Approximate values: calculated results with some random noise added.

For the binding energy (positive if they attract) (Ge_La(-1) + Ge_La(+1) → Ge_La–Ge_La(0)) for the complex formed by a Ge atom occupying a La lattice site and a Ge atom occupying a La lattice site in hexagonal lanthanum oxide, the approximate r2SCAN meta-GGA value is 0.5 eV.
Approximate HSE06 hybrid DFT predicts the binding energy (positive if they attract) (C_Al(-3) + Zr_Al(+1) → C_Al–Zr_Al(-2)) for the complex formed by a C atom occupying an Al lattice site and a Zr atom occupying an Al lattice site in corundum (alumina) (remark: C_Al–Zr_Al(-2) has rearranged away from the named sites; the host may rearrange around C_Al–Zr_Al(-2); the host may rearrange around C_Al(-3)) to be about 2.54 eV.
The approximate HSE06 hybrid DFT binding energy (positive if they attract) (Fermi level at the valence band's top) for the complex formed by a P atom occupying a N lattice site and a Ga-site vacancy in gallium nitride (GaN) (remark: P_N–v_Ga(0) can rearrange into a lower defect; P_N–v_Ga can rearrange into a lower defect) is about 1.10 eV.
Approximate PBE0 puts the binding energy (positive if they attract) (Ga_Mg(-1) + Na_Mg(-1) → Ga_Mg–Na_Mg(-2)) for the complex formed by a Ga atom occupying a Mg lattice site and a Na atom occupying a Mg lattice site in magnesium oxide (MgO) at about -0.18 eV.
For the complex formed by a Zr atom occupying an Y lattice site and interstitial O in cubic yttrium oxide, we find the approximate r2SCAN meta-GGA binding energy (positive if they attract) (Zr_Y(+1) + O_i(-2) → Zr_Y–O_i(-1)) to be 0.82 eV.
Using approximate HSE06 hybrid DFT, we find that the binding energy (positive if they attract) (Ga_Al(0) + Hf_Al(-1) → Ga_Al–Hf_Al(-1)) for Ga on Al's site next to Hf on Al's site in alpha-Al2O3 (R-3c) is about 1.9 eV.
Applied to the complex formed by a F atom occupying an O lattice site and a Ga atom occupying an In lattice site in c-indium oxide, approximate HSE06 hybrid DFT gives the binding energy (positive if they attract) (Fermi level at mid-gap) as -0.05 eV.
For the complex formed by a C atom occupying an Al lattice site and a Ge atom occupying an Al lattice site in alpha-alumina (R-3c), we find the approximate HSE06 hybrid DFT binding energy (positive if they attract) (Fermi level at the valence band's top) to be about -0.05 eV.
The approximate HSE06 hybrid DFT number for the binding energy (positive if they attract) (Fermi level at mid-gap) of Sn on Si's site next to interstitial Si in diamond cubic Si (Fd-3m) is 0.46 eV.
The approximate PBE0 functional places the binding energy (positive if they attract) (N_O(-1) + H_i(-1) → N_O–H_i(-2)) for the complex formed by a N atom occupying an O lattice site and a H interstitial in cubic scandium oxide at about -0.2 eV.
The binding energy (positive if they attract) (Fermi level at the valence band's top) that approximate HSE06 hybrid DFT assigns to the complex formed by an As atom occupying a N lattice site and a S atom occupying a N lattice site in gallium nitride (GaN) is about -0.3 eV.
Within approximate HSE06 hybrid DFT, the binding energy (positive if they attract) (Fermi level at the conduction band's bottom) for the complex formed by a C atom occupying a N lattice site and a F interstitial in gallium nitride (GaN) (remark: C_N–F_i can rearrange into a lower defect; F_i can rearrange into a lower defect) comes to about -0.26 eV.
Approximate HSE06 hybrid DFT binding energy (positive if they attract) (Fermi level at the valence band's top) for the complex formed by an O-site vacancy and an O-site vacancy in theta-alumina (C2/m) (remark: v_O–v_O(+4) has rearranged away from the named sites; v_O–v_O(+4) may not be converged): about -1.0 eV.
In this work, the binding energy (positive if they attract) (Lu_Hf(-1) + Ta_Hf(+1) → Lu_Hf–Ta_Hf(0)) for the complex formed by a Lu atom occupying a Hf lattice site and a Ta atom occupying a Hf lattice site in monoclinic hafnium oxide at the approximate PBE0 level is 0.26 eV.
Question: For Mg on Si's site next to interstitial H in alpha-quartz SiO2 (P3221), what is the binding energy (positive if they attract) (Fermi level at mid-gap) in approximate HSE06 hybrid DFT? Answer: 3.50 eV.
Approximate r2SCAN meta-GGA | the complex formed by a Zr atom occupying a Si lattice site and a Li interstitial in α-quartz silica (P3221) | binding energy (positive if they attract) (Zr_Si(0) + Li_i(+1) → Zr_Si–Li_i(+1)) | about 0.05 eV
